Within ML-r²SCAN+rVV10, CdGe2S4 [I4/m] is found to have an estimated band gap of 0.70 eV.
Within ML-r²SCAN+rVV10, InSb4H7C5O12 [P2_1/c] is found to have an electron effective mass of 3.1 electron masses.
Within an ML model of the study of adsorption in HSE06+D4 (starting from r²SCAN's structures), a (010) slab of Pt3Pd13 [Amm2] is found to have an adsorption energy of O by HSE06+D4 of 1.20 eV.
In0.3125Ga0.6875As0.5625Sb0.4375/Al0.875Ga0.125As0.3125Sb0.6875 on InP(001) was studied in ML-HSE06+SOC (remark: this method failed a lab check), where its hole barrier from the first layer into the second equals 0.24 eV.
aluminum fluoride (0001)/copper gallium sulfide (101) was studied in ML-r²SCAN+rVV10 (remark: this method failed a lab check), where its work of separation equals 0.76 J/m².
CrF3·9H2O [R3] was studied in ML-r²SCAN+U+rVV10, where its hole mass equals 35 m_e.
Within ML-r²SCAN+rVV10 with HSE06 band edges, 1L WSi2N4/silver(110) (remark: this method failed a lab check) is found to have an electron barrier of 0.50 eV.
the a-SiO2/a-HfO2 interface with Th–Sc oxide interlayer (cation ratio 75:25) was studied in ML-r2SCAN meta-GGA (remark: a learned potential made the glass; this method failed a lab check; the HfO2 is largely crystalline), where its threshold shift equals -0.336 V.